Estimates from a network trained on simulations for materials that may not exist (not simulated directly).

compound	space group	method	interband ε2 (1 eV)
rhombohedral La2BiGe	R-3m, No. 166	ML-r2SCAN+rVV10	17
AuBi2As	R-3m	ML-r2SCAN+rVV10	63
Hf18Nb12TeOsC18	Pmmn	ML-DFT-r2SCAN	31
hexagonal Mg12In3Ni2Mo	P-62m, No. 189	ML-DFT-r2SCAN	51
hexagonal YCoB	P-6m2, No. 187	ML-DFT-r2SCAN	31
Ti2CN	Fd-3m	ML-DFT-r2SCAN	7
Y4AsCSb	Cmcm	ML-DFT-r2SCAN	15
tetragonal Sc2In9Sn	P4/mmm, No. 123	ML-DFT-r2SCAN	78